Approximate values from a learned model (not first-principles results)

ML-r²SCAN+rVV10 predicts that CuPd(110) in contact with Ti-terminated Ti2AlN(0001) (remark: this method failed a lab check) has a work of separation of 5.04 J/m².